Estimates, from a fitted model

Panel (b): Ba2MgPd2 (space group P4_2/mnm), room-temperature ML-estimated lattice parameter c 8.26 angstroms.
TiMo2AlN2 (P6_3/mmc) | ML-estimated lattice constant c | 24.39 Å